Throughout this document, values are a machine-learned model's estimates of what the named functional would produce, not calculations or measurements. Some random noise has been added.

Turning to Hf-ended SrHfO3 (101) coated with Rh (111), with 8.3 F atoms per square nanometre at the boundary (remark: not checked against measurements), the surrogate DFT (r2SCAN) relaxed separation energy per unit area amounts to 1.6 J m⁻².
Within surrogate hybrid DFT (HSE06), the total binding energy (neutral cluster relative to all its separate neutral parts, positive if bound) for the Ga2SnV cluster in Ge (germanium) comes to 2.1 eV.
System: the Se_{N}–Br_{N} center in h-boron nitride (No. 194); functional: surrogate hybrid DFT (HSE06); binding energy (positive if they attract) (between neutral defects): 2.95 eV.
Within surrogate DFT (r2SCAN), the interfacial segregation energy (energy at the preferred interface site, taking the semiconductor interior as zero) for the Zn_i defect placed at the La-on-Si (110) interface (remark: an idealized interface) comes to -1.7 eV.
With surrogate r²SCAN+rVV10, the work of separation (relaxed separated slabs minus the joined interface, per unit area, with the impurity on its preferred side) for an interface holding Cl at 6.2 atoms per nm² between Cu (001) and Ta3N5 (110) (remark: this method failed its lab check) is about 0.5 J m⁻².
The surrogate hybrid DFT (HSE06) association energy (neutral pair from neutral constituents, energy released on pairing) for a vacant Hf site next to an Au dopant on a Hf site in HfO$_{2}$ (Pca2$_{1}$) is 1.1 eV.
The surrogate DFT (r2SCAN) number for the interfacial segregation energy (energy at the preferred interface site, taking the semiconductor interior as zero) of WGe2 on Si (001) with substitutional N at the interface (remark: an idealized interface) is -1.85 eV.
Property: relaxed separation energy per unit area; system: Sr-ended SrZrO3 (101) coated with Mo (110), with an amount of S equivalent to 1.00 ML at the boundary (remark: this method failed a lab check: a work of adhesion's change between two substrates); surrogate r²SCAN+rVV10 value: 0.63 J m⁻².
For reference, the surrogate DFT (r2SCAN) dopant segregation energy (best interface site relative to the semiconductor interior, negative if the interface is preferred) for S at an interstitial site at the plane of contact between Ni2Si and Ge (111) (remark: an idealized interface) is -1.9 eV.
Note on a complex of an interstitial boron atom and an interstitial vanadium atom in diamond-cubic germanium: complex binding energy (neutral defects, energy cost of separating the pair) with surrogate hybrid DFT (HSE06) is 2.49 eV.
Note on the Be (0001)/B-ended TaB2 (0001) boundary decorated with H at a dose of 3.5e14 cm^-2 (remark: this method has passed no lab check, and failed one on pairs that react): interfacial work of separation (both surfaces relaxed, impurity retained by the one that binds it more strongly) with surrogate r²SCAN+rVV10 is about 1.8 J m⁻².
What does surrogate DFT (r2SCAN) give for the interfacial segregation energy (energy at the preferred interface site, taking the semiconductor interior as zero) of Mo3Ge on Si (111) with an interstitial Pd atom at the interface (remark: an idealized interface)? about -1.9 eV.
Estimated pairing energy (isolated neutral defects minus neutral pair, positive if bound) for Sb substituting for Se and a single As atom replacing Se in adjacent positions in the WSe2 monolayer lattice (surrogate hybrid DFT (HSE06)): 0.9 eV.
Method: surrogate hybrid DFT (HSE06); property: binding energy of the complex (neutral pair from neutral constituents, positive if bound); structure: Sc on Si's site next to interstitial W in zinc-blende SiGe (F-43m, an ordered alloy); value: 1.8 eV.
Evaluating the interfacial work of separation (both surfaces relaxed, impurity retained by the one that binds it more strongly) for the Cd (0001)/tetragonal zirconia-type ZrO2 (101) interface after the addition of S at an areal density of 2.2 nm^-2 (remark: not checked against measurements) with surrogate DFT (r2SCAN) gives 0.4 J m⁻².
